- cubic Cr3B7O13Br: ML-r2SCAN+U splitting between the top valence band and the next same-spin band 0.000 eV
- cubic NiO(100)/InSe(0001) (P-6m2) heterojunction: ML-r2SCAN+rVV10 with HSE06 band edges CBM of NiO relative to InSe 3.47 eV
- Ru(0001)/Ti-ended Ti2AlC(0001) (211 MAX type): ML-r2SCAN+rVV10 (remark: this method failed a lab check) metal–substrate work of adhesion Wa (not exceeding 2σ_metal) 5.9 J/m2
- Cr7In2Se13 in I4mm: ML-r2SCAN maximum plasma frequency 0.83 eV